Estimated by a model fitted to DFT

α-alumina, yttrium incorporated on the aluminum sublattice next to zirconium incorporated on the aluminum sublattice; estimated HSE06 (remark: shallow levels aren't counted); ε(+/2+) − E_v 0.13 eV
4H-silicon carbide, aluminum incorporated on the carbon sublattice next to nitrogen incorporated on the carbon sublattice; estimated HSE06 (remark: shallow levels aren't counted); ε(+/2+) − E_v 0.42 eV
wurtzite gallium nitride, nickel incorporated on the gallium sublattice next to silicon incorporated on the gallium sublattice; ML-HSE06 (remark: shallow levels aren't counted); ε(0/+) − E_v 0.49 eV
hafnium oxide (#29), carbon incorporated on the oxygen sublattice next to selenium incorporated on the oxygen sublattice; ML-HSE06 (remark: shallow levels aren't counted); ε(2-/0) − E_v 3.68 eV
hexagonal boron nitride, copper incorporated on the boron sublattice next to yttrium incorporated on the boron sublattice; ML-predicted HSE06 (remark: shallow levels aren't counted); ε(0/+) − E_v 0.8 eV
quartz (silica) (#154), arsenic incorporated on the oxygen sublattice next to a beryllium interstitial defect; estimated HSE06 (remark: shallow levels aren't counted); ε(3+/4+) − E_v 0.15 eV